# Values estimated by a neural network for materials that may not exist (not calculations)

| Formula | Symmetry | Method | low-frequency dielectric constant |
|---|---|---|---|
| Li2 Mg1 Ni3 O8 | P4332, cubic | ML-DFT-r2SCAN | 10.7 |
| K3 O3 S1 V1 | R3c, rhombohedral | ML-DFT-r2SCAN | 6.8 |
| Ba1 Fe1 O8 Ru2 | C2/m, monoclinic | ML-r2SCAN+U and HSE06 | 13.6 |
| GaAlTeO6 | P-31c | ML-r2SCAN+U and HSE06 | 11.4 |